Q: What does ML-DFT-r2SCAN give for trigonal SrCaCu₄Be₂ [#164]?
A: The second-order elastic constant C44 is 14.6 GPa.